Predictions of a model fitted to DFT for possibly hypothetical materials (not first-principles results).

When melt-quenched amorphous Si0.52Y0.28B0.2O1.606N0.103 is calculated with ML-r2SCAN+rVV10 (remark: a learned potential made the glass), the density ρ is 3.2 g/cc.